Machine-learning estimates, not calculations

formula	symmetry	system	method	remark	result
3C-SiC	-	Si-vacancy-assisted migration of Si-site Bi, q=+1	surrogate DFT (r2SCAN)	-	migration barrier 6.42 eV
α-Al2O3	-	Ca atom occupying an Al lattice site complexed with the Cl interstitial	surrogate hybrid DFT (HSE06)	shallow levels aren't counted	double acceptor level (2-/-) below E_c 3.22 eV
monoclinic HfO2	P21/c	Y on Hf's site next to interstitial Cr	ML-hybrid DFT (HSE06)	-	binding energy of the complex (Y(Hf)^- + Cr(i)^3+ → (Y(Hf)-Cr(i))^2+, isolated defects minus complex) 0.93 eV
Si	-	substitutional La complexed with the vanadium interstitial	ML-hybrid DFT (HSE06)	-	binding energy of the complex (La(Si)^- + vanadium(i)^+ → (La(Si)-vanadium(i))^0, isolated defects minus complex) 1.1 eV
monoclinic ZrO2	P21/c, #14	Mo atom occupying a Zr lattice site complexed with a Si atom occupying an O lattice site	ML-hybrid DFT (HSE06)	shallow levels aren't counted	transition level (2+/4+) above E_v 2.44 eV
wurtzite GaN	P63mc	Fe on Ga's site next to W on Ga's site	ML-estimated hybrid DFT (HSE06)	-	binding energy of the complex (Fe(Ga)^0 + W(Ga)^+ → (Fe(Ga)-W(Ga))^+, isolated defects minus complex) 0.38 eV
Y3Al5O12	Ia-3d	Co migration by the interstitial mechanism, garnet, charge +2	ML-estimated DFT (r2SCAN)	-	migration barrier 0.71 eV
ordered Hf0.5Zr0.5O2	Pc, #7	B atom occupying a Zr lattice site complexed with a native O interstitial, an ordered alloy	ML-predicted hybrid DFT (HSE06)	-	binding energy of the complex (Fermi level at the host's own trapped hole's level, isolated defects minus complex) 1.06 eV
β-Si3N4	-	C atom occupying a N lattice site complexed with a S atom occupying a N lattice site	ML-hybrid DFT (HSE06)	-	binding energy of the complex (neutral pair from neutral constituents, isolated defects minus complex) 3.38 eV
GaSb	-	C atom occupying a Sb lattice site complexed with a P atom occupying a Ga lattice site	ML-hybrid DFT (HSE06)	-	binding energy of the complex (neutral pair from neutral constituents, isolated defects minus complex) 0.57 eV
InGaZnO4	P2/m	B on In's site next to Li on In's site, an ordered alloy	surrogate hybrid DFT (HSE06)	shallow levels aren't counted	double donor level (+/2+) above E_v 0.15 eV
beta-Ga2O3	-	Ga vacancy complexed with a native O interstitial	surrogate hybrid DFT (HSE06)	-	binding energy of the complex (V(Ga)^- + O(i)^+ → (V(Ga)-O(i))^0, isolated defects minus complex) 2.28 eV
2H-WSe2	P63/mmc, #194	As atom occupying a Se lattice site complexed with a S atom occupying a Se lattice site	ML-predicted hybrid DFT (HSE06)	-	binding energy of the complex (As(Se)^- + S(Se)^0 → (As(Se)-S(Se))^-, isolated defects minus complex) 0.01 eV
GaAs	-	Ga-vacancy-assisted migration of Ga-site Sr, q=-4	ML-estimated DFT (r2SCAN)	-	migration barrier 2.38 eV
Ta	Im-3m	Li migration by the vacancy mechanism, bcc, on Ta's site, paired with a vacancy of Ta	ML-DFT (r2SCAN)	-	migration barrier 0.8 eV
hafnon (HfSiO4)	-	Mg atom occupying a Si lattice site complexed with a S atom occupying an O lattice site	surrogate hybrid DFT (HSE06)	-	binding energy of the complex (neutral pair from neutral constituents, isolated defects minus complex) 3.29 eV
CaF2	Fm-3m	S migration by the interstitial mechanism, fluorite-type, charge -2	estimated DFT (r2SCAN)	-	migration barrier 1.1 eV
CdTe	-	Fe atom occupying a Cd lattice site complexed with the F interstitial	surrogate hybrid DFT (HSE06)	-	binding energy of the complex (Fe(Cd)^0 + F(i)^- → (Fe(Cd)-F(i))^-, isolated defects minus complex) 0.08 eV
rutile GeO2	-	Ge-vacancy-assisted migration of Ge-site Sr, q=-6	surrogate DFT (r2SCAN)	-	migration barrier 2.66 eV
MgO	-	O-vacancy-assisted migration of O-site As, q=-1	ML-predicted DFT (r2SCAN)	-	migration barrier 4.71 eV
ZrSiO4	I41/amd	S migration by the vacancy mechanism, zircon-type, on O's site, paired with a vacancy of O, charge 0	ML-predicted hybrid DFT (HSE06)	-	migration barrier 4.16 eV
AlN	-	As(i) migration, q=+1	surrogate DFT (r2SCAN)	-	migration barrier 1.33 eV
cubic Sc2O3	Ia-3	B on Sc's site next to F on O's site	surrogate hybrid DFT (HSE06)	-	binding energy of the complex (B(Sc)^0 + F(O)^+ → (B(Sc)-F(O))^+, isolated defects minus complex) 0.73 eV
cubic Y2O3	Ia-3, #206	La atom occupying an Y lattice site complexed with a S atom occupying an O lattice site	ML-estimated hybrid DFT (HSE06)	-	binding energy of the complex (La(Y)^0 + S(O)^- → (La(Y)-S(O))^-, isolated defects minus complex) 0.27 eV
wurtzite ZnO	P63mc	Ga on Zn's site next to Ti on Zn's site	ML-predicted hybrid DFT (HSE06)	-	binding energy of the complex (neutral pair from neutral constituents, isolated defects minus complex) -0.51 eV